Learned estimates of DFT results (not calculations)

With ML-r2SCAN, we obtain for YPSe in Immm an elastic tensor component C<sub>44</sub> of 38.8 GPa.